Machine-learning estimates, not calculations

surrogate HSE06 gives a pair made of I replacing Te and O replacing Te in zinc-blende cadmium telluride in F-43m a binding energy (positive if they attract) (Fermi level at mid-gap) of 0.15 eV.
surrogate r2SCAN gives diffusion of N-site S via N vacancies in aluminum nitride (AlN) in P63mc (wurtzite, net charge 0) a migration barrier of 5.25 eV.
estimated HSE06 gives a pair made of Sc replacing Al and an Al interstitial in theta-aluminium oxide a binding energy (positive if they attract) (Sc_Al(0) + Al_i(+2) → Sc_Al–Al_i(+2)) of 0.43 eV.
ML-estimated HSE06 predicts that a pair made of B replacing Zn and an interstitial N atom in zincite (zinc(II) oxide) (remark: shallow levels aren't counted) has a transition level above valence band (+1/0) of 1.15 eV.
surrogate HSE06 gives interstitial K next to interstitial O in monoclinic ZrO2 in P21/c (remark: shallow levels aren't counted) a transition level above valence band (+2/+1) of 0.71 eV.
ML-predicted HSE06 predicts that a pair made of Na replacing Ge and an interstitial Fe atom in rutile germanium oxide in P42/mnm has a binding energy (positive if they attract) (Na_Ge(-2) + Fe_i(+2) → Na_Ge–Fe_i(0)) of 3.41 eV.
surrogate r2SCAN predicts that Ni migration by the interstitial mechanism in LiTaO3 in R3c (rhombohedral, charge +1) has a migration barrier of 1.12 eV.
ML-HSE06 predicts that a pair made of a Be substitutional and an interstitial Ni atom in α-germanium has a binding energy (positive if they attract) (Fermi level at the valence band's top) of 0.76 eV.
ML-estimated HSE06 predicts that Ni on Hf's site next to Sr on Hf's site in HfO2 in Pca21 has a binding energy (positive if they attract) (Ni_Hf(0) + Sr_Hf(0) → Ni_Hf–Sr_Hf(0)) of 1.33 eV.
ML-HSE06 gives a pair made of Sc replacing Hf and an interstitial F atom in zircon-type hafnium orthosilicate (remark: shallow levels aren't counted) a transition level above valence band (0/-1) of 1.36 eV.
surrogate HSE06 predicts that Si on As's site next to interstitial Ni in zinc-blende GaAs in F-43m has a binding energy (positive if they attract) (Si_As(-1) + Ni_i(+1) → Si_As–Ni_i(0)) of 0.54 eV.
ML-HSE06 predicts that a pair made of Br replacing N and an interstitial C atom in hexagonal gallium(III) nitride has a binding energy (positive if they attract) (Br_N(+2) + C_i(+1) → Br_N–C_i(+3)) of -1.3 eV.